At the ML-DFT-r2SCAN level, Ir2TaNbGe2 in P-4m2 shows a log-log slope of magnetic moment versus volume of 1.97.

At the ML-DFT-r2SCAN level, MgTiZnNi intermetallic in Pmmm shows a log-log slope of magnetic moment versus volume of 4.77.

At the ML-DFT-r2SCAN level, Mn3Pd6Bi intermetallic in P21/m shows a log-log slope of magnetic moment versus volume of 0.33.

According to ML-DFT-r2SCAN, lanthanum nickel aluminum sulfide (La3NiAlS7) in P63 has a log-log slope of magnetic moment versus volume of 0.09.

At the ML-DFT-r2SCAN level, Ni6SbBi in P4/mmm shows a log-log slope of magnetic moment versus volume of 5.10.

At the ML-DFT-r2SCAN level, ScAlZnFe3 intermetallic in C2/c shows a log-log slope of magnetic moment versus volume of 0.92.

According to ML-DFT-r2SCAN, MgIrTeO6 in P-31c has a log-log slope of magnetic moment versus volume of 0.23.

At the ML-r2SCAN+U level, indium chromium fluoride (InCr2F6) in C2 shows a log-log slope of magnetic moment versus volume of 0.03.

According to ML-r2SCAN+U, Co4Mn9O26 in P3c1 has a log-log slope of magnetic moment versus volume of 0.48.

According to ML-DFT-r2SCAN, neodymium ruthenium oxide (NdRu2O5) in C2/c (remark: 4f moments left out) has a log-log slope of magnetic moment versus volume of 0.97.

At the ML-DFT-r2SCAN level, Mn4Cr4SiRu4Pt3 in F-43m shows a log-log slope of magnetic moment versus volume of 1.02.

At the ML-DFT-r2SCAN level, Mg2IrAg intermetallic in Fm-3m shows a log-log slope of magnetic moment versus volume of 3.84.

At the ML-DFT-r2SCAN level, EuZnSb in P63/mmc shows a log-log slope of magnetic moment versus volume of 0.02.

According to ML-DFT-r2SCAN, Mn8Ga4ON3 in P-3m1 has a log-log slope of magnetic moment versus volume of 0.79.

At the ML-DFT-r2SCAN level, La2Ni2Rh in Cmce shows a log-log slope of magnetic moment versus volume of 5.45.

According to ML-DFT-r2SCAN, zirconium tantalum manganese carbide (Zr4Ta9Mn3C2) in P4/mmm has a log-log slope of magnetic moment versus volume of 2.48.